Predictions of a model fitted to DFT for possibly hypothetical materials (not simulated directly).

[ML-r2SCAN+rVV10 with HSE06 band edges] Sr2PdO3(001) with a barium zirconate (100) overlayer: valence offset (film less substrate) = -1.2 eV
[ML-r2SCAN, quasi-harmonic to first order] Zr5AgSn3 (space group P63/mcm): mean linear thermal expansion at 300 K by r2SCAN = 9 10⁻⁶/K
[ML-HSE] Si–Mg–Al–O glass (18.4 at.% Si, 14.1 at.% Mg, 6.7 at.% Al and 60.9 at.% O) (remark: a learned potential made the glass): estimated gap with tail states = 5.4 eV
[ML-r2SCAN with hybrid band edges] gallium nitride channel with an amorphous La0.9Be0.1O1.45 dielectric (remark: a learned potential made the glass; this method failed a lab check): electron barrier = 1.8 eV
[an ML model of a dielectric-dependent hybrid with spin–orbit coupling] β-AlGaO3/β-Al0.75In0.5Ga0.75O3 heterostructure, strained to β-Al0.25Ga1.75O3 (−201) (remark: this method failed a lab check): electron barrier from the first layer into the second = -0.7 eV
[ML-HSE] trigonal Sc4Ga8O15(AsO4)2 (space group P321): estimated band gap = 5.0 eV
[ML-r2SCAN with HSE06's shift] GeSbSe glass (atomic ratio Ge:Sb:Se = 27:17:56) (remark: a learned potential made the glass; this method failed a lab check): estimated Tauc gap = 1.2 eV
[ML-HSE06 with spin–orbit coupling] InAlAs (18.75% In)/Al0.4375Ga0.5625As0.8125P0.1875 heterostructure, strained to GaAs (001) (remark: this method failed a lab check): electron barrier from the first layer into the second = 0.1 eV
[ML-r2SCAN, quasi-harmonic to first order] hexagonal Zn3Ge (space group P6_3/mmc): mean linear thermal expansion at 300 K by r2SCAN = 25 10⁻⁶/K
[ML-r²SCAN] bcc tantalum, dilute Si impurity: heat of solution from its element = -0.7 eV
[ML-r²SCAN] triclinic BaSr6CaW8N16O8 (space group P1): hole mass = 1.6 m_e
[ML-r²SCAN] orthorhombic La7Pd2F2 (space group Imm2): energy of formation = -1.3 eV/atom